# Neural-network predictions for materials that may not exist (not first-principles results)

Pr₂NdHfSb₂F₇ [P-1] was studied in ML-DFT (r2SCAN) (remark: 4f levels left out), where its predicted E_gap equals 0.50 eV.
Ca₂Mg₃In₃SnIr [Cm] was studied in ML-DFT (r2SCAN), where its compression modulus equals 53 GPa.